{"formula": "Na3Ca2NbW2O12", "sg": "Pm", "xc": "ML-r2SCAN shifted to the HSE06 gap", "direct absorption onset at α = 1 μm⁻¹ [eV]": 4.49}
{"formula": "SnSc₈Cu₃S₁₆", "sg": "R3m, #160", "xc": "ML-r2SCAN meta-GGA", "atomic volume [Å³/atom]": 20.6}
{"formula": "Sr2MnRuO6", "sg": "I4/m", "xc": "ML-r2SCAN+U", "shear wave velocity [km/s]": 3.59}
{"formula": "Ag₂Li₂AtI₃", "sg": "C2/c, #15", "xc": "ML-r2SCAN+rVV10 and r2SCAN", "integrated IR intensity (strongest peak) [km/mol]": 254}
{"formula": "Hf₂AgNaF₁₁", "sg": "P1̄, #2", "xc": "ML-r2SCAN meta-GGA", "width of the largest phonon bandgap [cm-1]": 31}
{"formula": "Al₀.₀₆₂₅In₀.₉₃₇₅P–Ga₀.₅In₀.₅As heterointerface, pseudomorphic on InP(110)", "xc": "ML-HSE06 with spin–orbit coupling", "predicted band gap Eg of the first layer [eV]": 1.47}
{"formula": "LaAu6Si", "sg": "P4/mmm", "xc": "ML-r2SCAN meta-GGA", "Im ε_inter at ħω = 1.5 eV": 22.6}
{"formula": "SrBi2ZrO6", "sg": "R3", "case": "at 300 K", "xc": "ML-r2SCAN meta-GGA", "median group speed of heat-conducting phonon modes [km/s]": 2.04}
{"formula": "amorphous Si₀.₅₇Nb₀.₁₈W₀.₁₄La₀.₁₁O₂.₁₇₅", "xc": "ML-r2SCAN+rVV10", "remark": "a learned potential made the glass", "⟨CN_cation⟩": 4.67}
{"formula": "Sc3Ni8Rh", "sg": "R3m", "xc": "ML-r2SCAN meta-GGA", "energy of cohesion [eV/atom]": 4.98}
{"formula": "Cs3OF", "sg": "C2/c", "xc": "ML-r2SCAN+rVV10", "predicted minimum direct band gap [eV]": 1.87}
{"formula": "Ag₃LaSb", "sg": "Cmcm, #63", "xc": "ML-r2SCAN meta-GGA", "product of bulk resistivity and mean free path (ρ0λ) along the optimal axis [×10⁻¹⁶ Ω m²]": 19.3}
{"formula": "Bi₄CuZr₅", "sg": "P4/mmm, #123", "xc": "ML-r2SCAN meta-GGA", "shear wave velocity [km/s]": 1.93}
{"formula": "CrTa₃V₆O₂₄", "sg": "R3, #146", "xc": "ML-r2SCAN+U and HSE06", "highest transverse thin-film piezoelectric coefficient e31,f [C/m²]": 0.223}
{"formula": "Zn₂CaF₈", "sg": "P1̄, #2", "xc": "ML-r2SCAN+rVV10 shifted to the HSE06 gap", "birefringence Δn at 589 nm": 1.51}
{"formula": "Ge–MgTe₀.₂₅S₀.₇₅ heterointerface, pseudomorphic on GaAs(110)", "xc": "ML-HSE06 with spin–orbit coupling", "predicted band gap Eg of the first layer [eV]": 0.69}